Estimates for ideal, clean interfaces

estimated r2SCAN+rVV10 predicts that the AcOCl(001) (P4/nmm)/CaCl2(100) (Pnnm) interface has a work of separation of 0.5 J/m².
estimated r2SCAN+rVV10 gives P-42m AgIn5Se8(001) on R-3m LiCoO2(10-14) a work of separation of 0.5 J/m².
estimated r2SCAN+rVV10 gives the YCu5(10-10) (P6/mmm)/SiO2(10-10) (P3_221) interface (remark: this method failed a lab check: work of separation) a work of separation of 3.3 J/m².
estimated r2SCAN+rVV10 gives the Hf3Ge(100) (P4_2/n)/CoSi2(110) (Fm-3m) interface a work of separation of 4.3 J/m².
estimated r2SCAN+rVV10 gives the Sc2S3(001) (Fddd)/ScAuSn(110) (F-43m) interface a work of separation of 1.1 J/m².
estimated r2SCAN+rVV10 predicts that the Cu(110) (Fm-3m)/Lu2Sn2O7(110) (Fd-3m) interface (remark: this method failed a lab check: work of separation) has a work of separation of 1.5 J/m².
estimated r2SCAN+rVV10 gives the YZn(110) (Pm-3m)/ZnSe(110) (F-43m) interface (remark: this method failed a lab check: work of separation) a work of separation of 1.6 J/m².
estimated r2SCAN+rVV10 predicts that the Ti2AlC(0001) (P6_3/mmc)/CdP2(100) (Pna2_1) interface (remark: this method failed a lab check: work of separation) has a work of separation of 2.6 J/m².
estimated r2SCAN+rVV10 gives the Cr(111) (Im-3m)/Cu(100) (Fm-3m) interface a work of separation of 3.2 J/m².
estimated r2SCAN+rVV10 predicts that the CuAl2(211) (I4/mcm)/Ag2F(01-11) (P-3m1) interface has a work of separation of 2.2 J/m².
estimated r2SCAN+rVV10 gives Fd-3m LaMg2(111) on I4/mcm Ir3Si(101) a work of separation of 3.7 J/m².
estimated r2SCAN+rVV10 gives P63/mmc LiO(11-20) on Pnma LaCrO3(100) a work of separation of 2.1 J/m².